Machine-learning estimates for materials that may not exist.

With ML-DFT-r2SCAN, we obtain for Hf<sub>6</sub>Ti<sub>2</sub>Cr<sub>13</sub>Mo<sub>3</sub> (Amm2) a formation energy of 0.07 eV/atom.
With ML-r²SCAN+U and HSE06, we obtain for BaCrSi4Se10 (Fmmm) an electronic permittivity of 5.19.